Estimated by a model fitted to DFT

- bixbyite Sc2O3, N occupying one O site next to interstitial Li: estimated HSE06 (remark: shallow levels aren't counted) transition level above valence band (+1/0) 1.79 eV
- rutile GeO2, empty Ge lattice site paired with a single Cu interstitial at nearest-neighbour distance: ML-predicted HSE06 (remark: shallow levels aren't counted) E(+1/-1) − E_VBM 0.96 eV
- beta-Si3N4, 1NN complex of a vacant Si site with one Re atom in place of a host Si atom: ML-estimated HSE06 (remark: shallow levels aren't counted) depth of the -2/-3 level below the CBM 2.61 eV
- Cu2O (Pn-3m), +2 state of Cr interstitial, cuprite: ML-estimated HSE06 rate-limiting migration barrier 0.72 eV
- diamond cubic Si (Fd-3m), nearest-neighbour configuration of N at a site normally held by Si and an extra Li atom between lattice sites: surrogate HSE06 (remark: shallow levels aren't counted) +1/0 level, VBM-referenced 0.01 eV
- alpha-Al2O3, Li_Al-Zr_Al pair: ML-HSE06 (remark: shallow levels aren't counted) transition level above valence band (+2/+1) 0.27 eV
- polar orthorhombic HfO2, Ag on Hf's site next to N on O's site: estimated HSE06 (remark: shallow levels aren't counted) +1/0 thermodynamic level (from VBM) 2 eV
- HfZrO4 (Pc), Be_i interstitial beside a V_Hf vacancy, an ordered alloy: ML-HSE06 (remark: shallow levels aren't counted) 0/-2 level relative to the VBM 1.46 eV
- zinc-blende CdTe, Al atom occupying a Cd site next to Cl replacing a Te atom: ML-HSE06 charge-neutral pair binding energy 0 eV
- beta-Ga2O3 (C2/m), F_i interstitial next to an extra, interstitial iron atom: ML-estimated HSE06 (remark: shallow levels aren't counted) transition level above valence band (0/-1) 4.12 eV
- CoSi2, vacancy-mediated I_Co (V_Co partner), fluorite-type: ML-predicted r2SCAN kinetic barrier to long-range diffusion 2.94 eV
- monoclinic ZrO2, Co atom at an interstitial site, q = +3: ML-estimated r2SCAN migration barrier 3.52 eV
- C (Fd-3m), Be_C-Na_i complex: surrogate HSE06 (remark: shallow levels aren't counted) location of ε(+1/0) above the valence band edge 0.56 eV
- SiGe, ordered as zinc blende (the real alloy is random), single N interstitial adjacent to substitutional In on the Ge site: estimated HSE06 neutral binding energy 0.89 eV
- orthorhombic Si2N2O, vacancy-mediated Cl_N (V_N partner), q = +3: ML-HSE06 diffusion barrier 4.6 eV
- zinc-blende GaAs, interstitial W atom in charge state +1: ML-predicted r2SCAN migration energy 1.32 eV
- 2H-MoS2 (P63/mmc), Re on the Mo sublattice and an extra Ni atom between lattice sites side by side: ML-predicted HSE06 binding energy (positive if they attract) (between neutral defects) 0.09 eV
- BN, +1 state of the Br interstitial, zinc-blende: ML-predicted r2SCAN kinetic barrier to long-range diffusion 2.75 eV
- rutile TiO2 (P42/mnm), substitutional tin on the titanium sublattice paired with a vacant titanium site: ML-predicted HSE06 binding energy (positive if they attract) (between neutral defects) 0.03 eV
- zinc-blende BAs, Ru_i, q = 0: ML-estimated HSE06 migration energy 1.92 eV
- tetragonal SrTiO3, substitutional zinc on the strontium sublattice next to a fluorine atom at an interstitial site: ML-predicted HSE06 (remark: shallow levels aren't counted) transition level above valence band (+1/0) 0.51 eV
- germanium, Cr_i defect and Te on the Ge sublattice on neighbouring sites: ML-HSE06 binding energy (positive if they attract) (between neutral defects) 0.49 eV
- AlAs, interstitial Pd atom carrying total charge +2, zinc-blende: estimated r2SCAN hopping barrier for long-range diffusion 0.71 eV
- MgO (Fm-3m), first-neighbour pair formed by substitutional Na on the Mg site and Be substituting for Mg: surrogate HSE06 (remark: shallow levels aren't counted) +1/0 level, VBM-referenced 0.13 eV